Machine-learning estimates, not calculations

ML-predicted r2SCAN+rVV10 run on IrO2 (100)/In (110) interface finished: work of separation = 2.5 J/m²
ML-predicted r2SCAN+rVV10 run on CuAu (101) on corundum-structured In2O3 (01−12) (remark: this method failed a lab check: a work of adhesion's change between two substrates) finished: work of separation = 1.5 J/m²
ML-predicted r2SCAN+rVV10 run on ScAl3 (111)/Ba2ZnSb2 (010) interface (remark: this method failed a lab check: work of separation) finished: work of separation = 0.9 J/m²
ML-predicted r2SCAN+rVV10 run on TiAl (101)/CuCl (111)A interface (remark: this method failed a lab check: work of separation) finished: work of separation = 1.1 J/m²
ML-predicted r2SCAN+rVV10 run on Te2SO7 (110)/tetragonal GeO2 (100) interface finished: work of separation = 0.5 J/m²
ML-predicted r2SCAN+rVV10 run on TiSe (10-10)/Sr2Nb5O9 (001) interface finished: work of separation = 0.8 J/m²
ML-predicted r2SCAN+rVV10 run on Li (110) on C-terminated Ti3AlC (111) (remark: this method has passed no lab check, and failed one on pairs that react) finished: work of separation = 2.4 J/m²
ML-predicted r2SCAN+rVV10 run on Sm (0001)/BaAg2 (011) interface finished: work of separation = 1.4 J/m²
ML-predicted r2SCAN+rVV10 run on Na (110) on NaCl (110) (remark: this method failed a lab check: a work of adhesion's change between two substrates) finished: work of separation = 0.3 J/m²
ML-predicted r2SCAN+rVV10 run on CuPd (110) on NiSi2 (111) (remark: this method has passed no lab check, and failed one on pairs that react) finished: work of separation = 3.5 J/m²
ML-predicted r2SCAN+rVV10 run on hexagonal NbN (10-10)/SrCN2 (01-12) interface (remark: this method failed a lab check: work of separation) finished: work of separation = 0.9 J/m²
ML-predicted r2SCAN+rVV10 run on TiSi2 (111) (Fddd)/AlNbO4 (20-1) interface (remark: this method failed a lab check: work of separation) finished: work of separation = 0.5 J/m²
ML-predicted r2SCAN+rVV10 run on ZrSiS (001)/Ge2Sb2Te5 (0001) interface (remark: this method failed a lab check: work of separation) finished: work of separation = 0.3 J/m²
ML-predicted r2SCAN+rVV10 run on P63/mmc MgMoN2(0001) on P63/mmc BN(0001) finished: work of separation = 0.6 J/m²
ML-predicted r2SCAN+rVV10 run on Nb3Sn (111)/Ni2In3 (0001) interface finished: work of separation = 3.2 J/m²
ML-predicted r2SCAN+rVV10 run on Sb (0001)/Cs2TeBr6 (111) interface (remark: this method failed a lab check: work of separation) finished: work of separation = 0.2 J/m²
ML-predicted r2SCAN+rVV10 run on Cu2SiS3 (010)/Ba3MgNb2O9 (11-20) interface finished: work of separation = 1.1 J/m²
ML-predicted r2SCAN+rVV10 run on P63/mmc Hf(0001) on Fd-3m LaRu2(100) finished: work of separation = 4.2 J/m²
ML-predicted r2SCAN+rVV10 run on TiN (001) on V-terminated V3Si (001) (remark: this method has passed no lab check, and failed one on pairs that react) finished: work of separation = 2.8 J/m²
ML-predicted r2SCAN+rVV10 run on MnAs (10-10)/Pb (111) interface finished: work of separation = 0.9 J/m²
ML-predicted r2SCAN+rVV10 run on CoSn (10-10)/TiSi2 (111) (Fddd) interface finished: work of separation = 2.8 J/m²
ML-predicted r2SCAN+rVV10 run on I4/mmm TiGa3(101) on Pm-3n Nb3Te(100) finished: work of separation = 3.4 J/m²
ML-predicted r2SCAN+rVV10 run on Au (111)/LaCd (110) interface finished: work of separation = 2.8 J/m²
ML-predicted r2SCAN+rVV10 run on MnAs (10-11)/Si (111) interface (remark: this method failed a lab check: work of separation) finished: work of separation = 2.2 J/m²
ML-predicted r2SCAN+rVV10 run on Ru2Si (001)/HfW2 (100) interface finished: work of separation = 5.4 J/m²
ML-predicted r2SCAN+rVV10 run on Ta3AlC2 (0001)/NbBO4 (100) interface (remark: this method failed a lab check: work of separation) finished: work of separation = 2.6 J/m²
ML-predicted r2SCAN+rVV10 run on BiSe2 (100)/AgLaOS (102) interface finished: work of separation = 0.8 J/m²
ML-predicted r2SCAN+rVV10 run on I41/amd Mo2N(001) on Im-3m Mo(100) finished: work of separation = 4.4 J/m²
ML-predicted r2SCAN+rVV10 run on F-43m ZnS(110) on Fm-3m Li3Sb(110) finished: work of separation = 0.7 J/m²
ML-predicted r2SCAN+rVV10 run on P63/mmc PtSn(10-10) on Fm-3m Co2MnGa(110) finished: work of separation = 2.7 J/m²
ML-predicted r2SCAN+rVV10 run on Zr(0001) on VSi2(11−21) (C40 structure) (remark: this method has passed no lab check, and failed one on pairs that react) finished: work of separation = 4.1 J/m²
ML-predicted r2SCAN+rVV10 run on Pd3Sn (110)/SrPd2 (100) interface finished: work of separation = 2.6 J/m²